amorphous Si58Ge29Al13 oxide was studied in ML-r²SCAN with HSE06's shift (remark: a learned potential made the glass; this method failed a lab check), where its estimated Tauc gap equals 5.63 eV.
Within ML-DFT (r2SCAN), Sc2Al3Ga [I41/amd] is found to have a plasma frequency of 3.57 eV.
Li₅TaO₅ [C2/c] was studied in ML-DFT (r2SCAN), where its electronic permittivity equals 3.21.
The (010) surface of Ba3CaZn3 [Cmcm] was studied in an ML model of the study of adsorption in HSE06 (starting from r²SCAN's structures), where its adsorption energy of CO by HSE06 equals -1.25 eV.
C6H9N5O4 [P-1] was studied in ML-DFT (r2SCAN) (remark: without LO-TO splitting), where its highest zone-center phonon equals 3413 cm-1.
Within ML-DFT (r2SCAN), HfRu2Ag2B [P4/mmm] is found to have a plasma frequency of 3.80 eV.
K2Mn(CO3)2(O2) [P2/c] was studied in ML-r²SCAN+U, where its estimated band gap equals 1.01 eV.
Within ML-DFT (r2SCAN), Al3Ru on amorphous HfO2 (remark: a learned potential made the glass) is found to have a unrelaxed work of separation of 2.07 J/m².
Within ML-r²SCAN+rVV10 with HSE06 band edges, N on Se's site in CuBe2GaSe4 [I-4] (in the growth that favours it most) (remark: further charges may be stable) is found to have a formation energy with Fermi level in mid gap of 1.63 eV.
Within ML-r²SCAN with HSE06's shift, amorphous Al₃₈Zr₆.₂O₂₈.₄N₂₇.₃ (remark: a learned potential made the glass; this method failed a lab check) is found to have an estimated Tauc gap of 3.91 eV.
amorphous gallium-germanium-silicon-selenium (19 at.% Ga, 29 at.% Ge, 6 at.% Si and 46 at.% Se) was studied in an ML model of a learned potential, where its density equals 4.56 g/cm³.
amorphous Ge22As16Te62 was studied in ML-r²SCAN+rVV10 (remark: a learned potential made the glass), where its Young's modulus equals 20.5 GPa.
Within ML-r²SCAN+U, a neutral missing O atom in La₃SO₇ [P2₁2₁2₁] (O-rich) is found to have a formation energy of 2.34 eV.
Within ML-DFT (r2SCAN), Li₂MgTiO₄ [C2/m] is found to have an electronic permittivity of 4.09.
Within ML-r²SCAN+D3, amorphous gallium-germanium-silicon-selenium (6 at.% Ga, 32 at.% Ge, 7 at.% Si and 55 at.% Se) (remark: a learned potential made the glass) is found to have a formation energy of -0.24 eV/atom.
amorphous Ta-Y-La-O (cation ratio Ta:Y:La = 44:36:20) was studied in ML-hybrid DFT (HSE06) (remark: a learned potential made the glass), where its estimated gap with tail states equals 4.98 eV.